Formula; Theory; Remark; Ideal work of separation (W_sep) [J m-2]
Cu2CdSnTe4 (001) [I-42m]/KNdTe2 (0001) [R-3m] interface; ML-r2SCAN+rVV10; this method failed a lab check; 0.37
SrTa2O6 (101) [Pnma]/NdGa2 (10-12) [P6/mmm] interface; ML-r2SCAN+rVV10; this method failed a lab check; 1.60
P21/c MoO2(10-1) on R-3m CdCN2(01-12); ML-r2SCAN+rVV10; this method failed a lab check; 0.77
BaPd (010) [Cmcm]/MoO3 (100) [Pnma] interface; ML-r2SCAN+rVV10; this method failed a lab check; 1.85
MoS2 (0001) [P6_3/mmc]/B (01-12) [R-3m] interface; ML-r2SCAN+rVV10; this method failed a lab check; 1.00
Pnma BaCl2(001) on P63/mmc Mg(10-10), fit 4; ML-r2SCAN+rVV10; this method failed a lab check; 0.51
F-43m CdSe(100) on P63/mmc Th(0001); ML-r2SCAN+rVV10; this method failed a lab check; 2.21
MoTe2 (001) [P2_1/m]/MgAu (110) [Pm-3m] interface; ML-r2SCAN+rVV10; this method failed a lab check; 0.73
BaPbO3 (001) [Imma]/Ba2ZnBi2 (010) [Ibam] interface; ML-r2SCAN+rVV10; this method failed a lab check; 2.04
SrPd5 (0001) [P6/mmm]/La (0001) [P6_3/mmc] interface; ML-r2SCAN+rVV10; this method failed a lab check; 4.26
NbN (100) [Fm-3m]/ZnSe (110) [F-43m] interface, coincidence cell 2; ML-r2SCAN+rVV10; this method failed a lab check; 0.79
V2B3 (010) [Cmcm]/Ti3AlC2 (0001) [P6_3/mmc] interface; ML-r2SCAN+rVV10; this method failed a lab check; 4.49
HfSiO4 (101) [I4_1/amd]/SnO2 (101) [P4_2/mnm] interface, coincidence cell 2; ML-r2SCAN+rVV10; this method failed a lab check; 1.66
ZrAl3 (001) [I4/mmm]/NiSi (001) [Pnma] interface, coincidence cell 2; ML-r2SCAN+rVV10; this method failed a lab check; 3.09
YSi2 (10-10) [P6/mmm]/Ca3Ti2O7 (110) [Cmc2_1] interface, coincidence cell 2; ML-r2SCAN+rVV10; this method failed a lab check; 1.06
Pm-3m PdCu3(110) on I-42d ZnSnAs2(101); ML-r2SCAN+rVV10; this method failed a lab check; 2.16
MgCl2 (0001) [P-3m1]/MgAl2O4 (111) [Fd-3m] interface; ML-r2SCAN+rVV10; this method failed a lab check; 0.56
R-3m RbLaO2(10-14) on Fm-3m AgBr(100); ML-r2SCAN+rVV10; this method failed a lab check; 0.74
NaLuS2 (10-11) [R-3m]/Co2Si (100) [Pnma] interface; ML-r2SCAN+rVV10; this method failed a lab check; 1.86
NiAl (110) [Pm-3m]/CaCrO4 (100) [I4_1/amd] interface; ML-r2SCAN+rVV10; this method failed a lab check; 1.06
SrZrO3 (100) [Pm-3m]/RbLaSe2 (10-14) [R-3m] interface, coincidence cell 2; ML-r2SCAN+rVV10; this method failed a lab check; 1.05
P63/mmc Nd(0001) on Pnma Bi2S3(100); ML-r2SCAN+rVV10; this method failed a lab check; 2.76
Pt (100) [Fm-3m]/CaAgP (10-10) [P-62m] interface; ML-r2SCAN+rVV10; this method failed a lab check; 3.42
WN (10-10) [P-6m2]/GaAs (111)A [F-43m] interface, coincidence cell 2; ML-r2SCAN+rVV10; this method failed a lab check; 0.81
La2Sn2O7 (100) [Fd-3m]/Sr2In2O5 (100) [Ima2] interface; ML-r2SCAN+rVV10; this method failed a lab check; 2.93
TaN (10-10) [P-6m2]/ZnGeN2 (100) [Pna2_1] interface; ML-r2SCAN+rVV10; this method failed a lab check; 1.42
GdGaO3 (100) [Pnma]/LaNbO4 (110) [C2/c] interface; ML-r2SCAN+rVV10; this method failed a lab check; 1.27
Al (111) [Fm-3m]/SrZnO2 (001) [Pnma] interface; ML-r2SCAN+rVV10; this method failed a lab check; 1.59
Fm-3m HfB12(111) on P41212 TeO2(100), fit 3; ML-r2SCAN+rVV10; this method failed a lab check; 2.31
Pnnm Bi2O2S(110) on Pnma LaAsTe(001); ML-r2SCAN+rVV10; this method failed a lab check; 0.86
AlP (110) [F-43m]/Y5Ge3 (0001) [P6_3/mcm] interface; ML-r2SCAN+rVV10; this method failed a lab check; 1.93
MgIn2S4 (100) [Fd-3m]/Ge (110) [Fd-3m] interface, coincidence cell 2; ML-r2SCAN+rVV10; this method failed a lab check; 1.33